* Pt3In on Cd2SeTe(001): ML-r2SCAN γ_int 0.68 J/m2
* Sr on AlGaSb2(001): ML-r2SCAN γ_int -2.60 J/m2
* scandium trialuminide contact on aluminum phosphide (110): ML-r2SCAN γ_int 0.89 J/m2
* CoZn13 on GaSb(110): ML-r2SCAN γ_int 0.72 J/m2
* ErPt₂ contact on β-Ga₂O₃(001): ML-r2SCAN γ_int -1.01 J/m2
* TiPdGe contact on InAlP₂(001): ML-r2SCAN γ_int 0.49 J/m2
* lanthanum monosilicide contact on aluminum nitride (0001): ML-r2SCAN γ_int 1.67 J/m2
* LaZn contact on 6H-SiC(000-1): ML-r2SCAN γ_int 1.40 J/m2